sodium cobalt palladium oxide NaCoPdO4 (No. 74), Pd/Co site exchange, charge: 0 | ML-DFT (r2SCAN) | energy to exchange two nearby atoms: 1.19 eV
BiAsO3 (P21212), Bi and O on each other's sites, charge: 0 | ML-DFT (r2SCAN) | energy to exchange two nearby atoms: 4.81 eV
Co-Fe compound CoFe3 (No. 187), Co/Fe site exchange, charge: 0 | ML-DFT (r2SCAN) | energy to exchange two nearby atoms: -0.25 eV
zirconium bismuth arsenide Zr11Bi3As4 (No. 155), As/Zr site exchange, charge: 0 | ML-DFT (r2SCAN) | energy to exchange two nearby atoms: 3.16 eV